Surrogate-model predictions

Formula	Method	Interface separation energy [J m-2]
KO(111) deposited on In₄Sn₃O₁₂(001)	ML-estimated r2SCAN+rVV10	1
Zr₃GeO₈(101) deposited on As₂Te₃(100)	ML-estimated r2SCAN+rVV10	0.3